Output of a DFT surrogate

crystal	space group	case	functional	remark	result
(11-23) hexagonal LuFe4B surface	P6/mmm	-	ML-DFT-r2SCAN	-	surface energy 2.4 J/m²
triclinic InGa2S4	P1	F_S	ML-r²SCAN+rVV10 with HSE06 band edges	further charges may be stable	transition level above valence band (0/-1) 1.9 eV
AcRhSi3	Cmcm	(011) surface	ML-DFT-r2SCAN	-	work function 3.7 eV
amorphous SiO2/HfO2 with an oxide layer of 50% Ge and 50% Tc	-	-	ML-DFT-r2SCAN	a learned potential made the glass; this method failed a lab check; the HfO2 is largely crystalline	threshold shift -0.18 V